- BiGeF7 (space group P4/mbm): ML-r²SCAN E_form -2.61 eV per atom
- Bi6V2O9 (100) (space group P-1): ML-r²SCAN surface formation energy 0.30 J/m^2
- TaWS (space group P4/nmm): ML-r²SCAN (remark: without LO-TO splitting) ω_max(Γ) 319 1/cm
- TaNb (space group Fd-3m), Ta_Nb + Nb_Ta antisite pair, charge: 0: ML-r²SCAN formation energy of a close antisite pair -0.05 eV